{"compound": "Sr(001) on ZnTiO3(10−14) (ilmenite structure)", "method": "ML-r2SCAN+rVV10 with HSE06 band edges", "Ec − EF at the interface [eV]": 0.68}
{"compound": "In(101)/TiO2-ended BaTiO₃(001) (cubic perovskite type)", "method": "ML-r2SCAN+rVV10 with HSE06 band edges", "Ec − EF at the interface [eV]": -0.09}
{"compound": "Ag(001)/BaO(110) (rock salt type)", "method": "ML-r2SCAN+rVV10 with HSE06 band edges", "Ec − EF at the interface [eV]": 1.16}
{"compound": "Os(0001)/SiO₂(0001) (quartz structure)", "method": "ML-r2SCAN+rVV10 with HSE06 band edges", "Ec − EF at the interface [eV]": 3.21}
{"compound": "Rh(111)/PbF₂(110) (fluorite type)", "method": "ML-r2SCAN+rVV10 with HSE06 band edges", "Ec − EF at the interface [eV]": 2.71}
{"compound": "Sr(001)/Nb₂O₅(110) (B-type pentoxide type)", "method": "ML-r2SCAN+rVV10 with HSE06 band edges", "Ec − EF at the interface [eV]": 0.24}
{"compound": "Cu3Au(111) on PbWO4(101) (scheelite structure)", "method": "ML-r2SCAN+rVV10 with HSE06 band edges", "Ec − EF at the interface [eV]": 2.07}
{"compound": "Hf(0001)/La₂O₃(0001) (A-type sesquioxide type)", "method": "ML-r2SCAN+rVV10 with HSE06 band edges", "Ec − EF at the interface [eV]": 0.98}
{"compound": "Zn(0001)/Sr₂TiO₄(001) (K2NiF4 type)", "method": "ML-r2SCAN+rVV10 with HSE06 band edges", "Ec − EF at the interface [eV]": 0.60}
{"compound": "TiN(001)/B₂O₃(011̄1) (trigonal boria type)", "method": "ML-r2SCAN+rVV10 with HSE06 band edges", "Ec − EF at the interface [eV]": 1.88}
{"compound": "NiAl(110)/ZnF₂(110) (rutile type)", "method": "ML-r2SCAN+rVV10 with HSE06 band edges", "Ec − EF at the interface [eV]": 1.21}
{"compound": "RuAl(110)/Ta₂O₅(110) (B-type pentoxide type)", "method": "ML-r2SCAN+rVV10 with HSE06 band edges", "Ec − EF at the interface [eV]": 1.63}
{"compound": "Cu₃Au(111)/SrO-ended SrTiO₃(001) (cubic perovskite type)", "method": "ML-r2SCAN+rVV10 with HSE06 band edges", "Ec − EF at the interface [eV]": 1.33}
{"compound": "Au(001)/LaInO₃(100) (orthorhombic perovskite type)", "method": "ML-r2SCAN+rVV10 with HSE06 band edges", "Ec − EF at the interface [eV]": 2.03}
{"compound": "Tl(0001)/CaF₂(111) (fluorite type)", "method": "ML-r2SCAN+rVV10 with HSE06 band edges", "Ec − EF at the interface [eV]": 3.21}
{"compound": "Hf(0001)/BN(0001) (layered boron nitride structure)", "method": "ML-r2SCAN+rVV10 with HSE06 band edges", "Ec − EF at the interface [eV]": 2.70}
{"compound": "Sb(0001)/HfSiO₄(101) (zircon type)", "method": "ML-r2SCAN+rVV10 with HSE06 band edges", "Ec − EF at the interface [eV]": 4.47}
{"compound": "TiN(001)/HfO₂(1̄11) (baddeleyite structure)", "method": "ML-r2SCAN+rVV10 with HSE06 band edges", "Ec − EF at the interface [eV]": 1.28}
{"compound": "Ag(001) on KTaO3(110) (cubic perovskite structure)", "method": "ML-r2SCAN+rVV10 with HSE06 band edges", "Ec − EF at the interface [eV]": -0.40}
{"compound": "Ru(0001)/BaWO₄(101) (scheelite type)", "method": "ML-r2SCAN+rVV10 with HSE06 band edges", "Ec − EF at the interface [eV]": 2.21}
{"compound": "Sn(100)/NaTaO₃(001) (orthorhombic perovskite type)", "method": "ML-r2SCAN+rVV10 with HSE06 band edges", "Ec − EF at the interface [eV]": 0.07}
{"compound": "Sc(0001) on AlN(11−20) (wurtzite structure)", "method": "ML-r2SCAN+rVV10 with HSE06 band edges", "Ec − EF at the interface [eV]": 2.22}
{"compound": "Ru(0001)/SiO₂(110) (rutile structure)", "method": "ML-r2SCAN+rVV10 with HSE06 band edges", "Ec − EF at the interface [eV]": 3.80}
{"compound": "Pb(111)/KCl(110) (rock salt type)", "method": "ML-r2SCAN+rVV10 with HSE06 band edges", "Ec − EF at the interface [eV]": 2.77}
{"compound": "In(101)/NaCl(001) (rock salt type)", "method": "ML-r2SCAN+rVV10 with HSE06 band edges", "Ec − EF at the interface [eV]": 2.71}
{"compound": "Ta(110)/SnO2-ended BaSnO₃(001) (cubic perovskite type)", "method": "ML-r2SCAN+rVV10 with HSE06 band edges", "Ec − EF at the interface [eV]": -0.65}
{"compound": "Zn(0001)/BaO(001) (rock salt type)", "method": "ML-r2SCAN+rVV10 with HSE06 band edges", "Ec − EF at the interface [eV]": 1.25}
{"compound": "TiN(001) on Pb-ended PbTiO3(100) (tetragonal perovskite structure)", "method": "ML-r2SCAN+rVV10 with HSE06 band edges", "Ec − EF at the interface [eV]": 0.48}
{"compound": "Zn(0001) on BeAl2O4(100) (olivine structure)", "method": "ML-r2SCAN+rVV10 with HSE06 band edges", "Ec − EF at the interface [eV]": 4.48}
{"compound": "K(110)/MgF₂(110) (rutile type)", "method": "ML-r2SCAN+rVV10 with HSE06 band edges", "Ec − EF at the interface [eV]": 1.26}
{"compound": "Ag(111)/GaN(101̄0) (wurtzite type)", "method": "ML-r2SCAN+rVV10 with HSE06 band edges", "Ec − EF at the interface [eV]": 1.45}
{"compound": "CuPd(110)/Mg-ended KMgF₃(001) (cubic perovskite type)", "method": "ML-r2SCAN+rVV10 with HSE06 band edges", "Ec − EF at the interface [eV]": 4.93}